Surrogate-model predictions

1. P-6m2 TaN(10-11) on Im-3m Li(110): ML-r2SCAN+rVV10 work of interfacial separation 1.99 J/m^2
2. cubic V₃Si (100)/cubic OsSi (110) interface: ML-r2SCAN+rVV10 (remark: this method failed a lab check: work of separation) work of interfacial separation 4.37 J/m^2
3. cubic ZrN (100)/rhombohedral MgPSe₃ (0001) interface: ML-r2SCAN+rVV10 (remark: this method failed a lab check: work of separation) work of interfacial separation 1.14 J/m^2
4. tetragonal NbGa₃ (001)/tetragonal NdSF (001) interface: ML-r2SCAN+rVV10 (remark: this method failed a lab check: work of separation) work of interfacial separation 1.71 J/m^2
5. rhombohedral Bi (011̄2)/tetragonal Hf₃Si₂ (110) interface: ML-r2SCAN+rVV10 work of interfacial separation 2.7 J/m^2
6. monoclinic ZrTe₃ (001)/orthorhombic Nb₂C (100) interface: ML-r2SCAN+rVV10 work of interfacial separation 2.2 J/m^2
7. trigonal TiTe₂ (0001)/orthorhombic Zr₃AlN (021) interface: ML-r2SCAN+rVV10 work of interfacial separation 1.64 J/m^2
8. Ca (001)/LaOCl (001): ML-r2SCAN+rVV10 (remark: this method failed a lab check: a work of adhesion's change between two substrates) work of separation (WoS) 0.45 J/m^2
9. orthorhombic RuB₂ (001)/monoclinic Bi₂O₃ (010) interface: ML-r2SCAN+rVV10 (remark: this method failed a lab check: work of separation) work of interfacial separation 1.15 J/m^2
10. cubic TbMg (111)/cubic SrPd₂ (111) interface: ML-r2SCAN+rVV10 work of interfacial separation 2.51 J/m^2
11. orthorhombic Sc₂S₃ (001)/rhombohedral NdAlO₃ (101̄4) interface: ML-r2SCAN+rVV10 work of interfacial separation 1.07 J/m^2
12. cubic VRh₃ (100)/orthorhombic Ir₃Si₄ (100) interface: ML-r2SCAN+rVV10 work of interfacial separation 4.41 J/m^2
13. tetragonal Sn (101)/monoclinic MoO₂ (100) interface: ML-r2SCAN+rVV10 work of interfacial separation 0.84 J/m^2
14. Fm-3m NdSe(100) on I41/amd WB(112): ML-r2SCAN+rVV10 work of interfacial separation 2.31 J/m^2
15. cubic Co (111)/trigonal TiSe₂ (0001) interface: ML-r2SCAN+rVV10 work of interfacial separation 1.36 J/m^2
16. cubic Ni₃Ge (111)/hexagonal Hf (0001) interface: ML-r2SCAN+rVV10 work of interfacial separation 4.53 J/m^2
17. orthorhombic IrSi (101)/cubic C (111) interface: ML-r2SCAN+rVV10 (remark: this method failed a lab check: work of separation) work of interfacial separation 4.91 J/m^2
18. hexagonal Tc (0001)/tetragonal CuGaS₂ (103) interface: ML-r2SCAN+rVV10 (remark: this method failed a lab check: work of separation) work of interfacial separation 2.45 J/m^2
19. tetragonal PdHg (111)/hexagonal MgB₂ (101̄1) interface: ML-r2SCAN+rVV10 work of interfacial separation 2.31 J/m^2
20. Im-3m Cs(100) on P-31c Ti6O(0001): ML-r2SCAN+rVV10 work of interfacial separation 1.03 J/m^2
21. Fm-3m ScSb(100) on Fm-3m AcH2(111): ML-r2SCAN+rVV10 work of interfacial separation 1.21 J/m^2
22. orthorhombic TiGe₂ (010)/cubic Cs (100) interface: ML-r2SCAN+rVV10 work of interfacial separation 1.01 J/m^2
23. tetragonal NbP (103)/tetragonal NiF₂ (110) interface: ML-r2SCAN+rVV10 (remark: this method failed a lab check: work of separation) work of interfacial separation 0.68 J/m^2
24. cubic CsHgF₃ (100)/rhombohedral CdCl₂ (0001) interface: ML-r2SCAN+rVV10 work of interfacial separation 0.3 J/m^2